Learned estimates of DFT results for materials that may not exist:

Task: estimate the ML-HSE06 result for NiInMnSe3 (#63).
Answer: predicted energy band gap 0.0 eV

Task: estimate the ML-r2SCAN+rVV10 result for amorphous Si36Se40Te24 (remark: a learned potential made the glass).
Answer: elastic modulus 15 GPa